formula; symmetry; theory; m_h* [m0]
SrCa2VPb2O9; P21/c; ML-r2SCAN; 2.7